Surrogate-model predictions

[ML-estimated r2SCAN+rVV10] Fm-3m Al(110) on P63/mcm Zr5Al3C(10-10): separation work = 2.85 J/m2
[ML-estimated r2SCAN+rVV10] Pm-3m LaPb3 (110)/I4/mmm Ca4Bi2O (001) interface (remark: this method failed a lab check: work of separation): separation work = 0.78 J/m2
[ML-estimated r2SCAN+rVV10] Im-3m V (110)/P4/nmm SrHCl (001) interface (remark: this method failed a lab check: work of separation): separation work = 0.69 J/m2
[ML-estimated r2SCAN+rVV10] Fm-3m Co2MnAl (110)/Im-3m Mo (111) interface: separation work = 4.34 J/m2
[ML-estimated r2SCAN+rVV10] Fm-3m PaAs (100)/Pnma CaSnO3 (010) interface (remark: this method failed a lab check: work of separation): separation work = 2.99 J/m2
[ML-estimated r2SCAN+rVV10] Fm-3m Pb (100)/Pm-3m Ca3SnO (100) interface (remark: this method failed a lab check: work of separation): separation work = 0.8 J/m2
[ML-estimated r2SCAN+rVV10] Pb (001) on B-terminated TiB2 (0001) (remark: this method has passed no lab check, and failed one on pairs that react): ideal work of separation (W_sep) = 2.04 J/m2
[ML-estimated r2SCAN+rVV10] R-3m Sb (01-15)/P3221 CaIr2P2 (10-10) interface (remark: this method failed a lab check: work of separation): separation work = 1.28 J/m2
[ML-estimated r2SCAN+rVV10] P6422 TaSi2(10-10) on C2/m NbAs2(001): separation work = 3.72 J/m2
[ML-estimated r2SCAN+rVV10] I4/mmm OsAl2 (001)/P4/nmm TmOI (001) interface: separation work = 0.48 J/m2
[ML-estimated r2SCAN+rVV10] Pnma CoB (001)/Fm-3m ScS (100) interface: separation work = 2.3 J/m2
[ML-estimated r2SCAN+rVV10] P63mc MoN (10-10)/Pm-3m SrTl (110) interface: separation work = 1.96 J/m2
[ML-estimated r2SCAN+rVV10] Fm-3m LaH2 (110)/R-3m Ba3V2O8 (0001) interface (remark: this method failed a lab check: work of separation): separation work = 0.63 J/m2
[ML-estimated r2SCAN+rVV10] I4/mmm TiAl3 (001)/Pnma SrH2 (100) interface (remark: this method failed a lab check: work of separation): separation work = 1.77 J/m2
[ML-estimated r2SCAN+rVV10] Cmcm ZrSi (010)/C2/m CoGe (001) interface: separation work = 3.71 J/m2
[ML-estimated r2SCAN+rVV10] Pa-3 RuS2 (100)/Fm-3m SrO (100) interface: separation work = 0.62 J/m2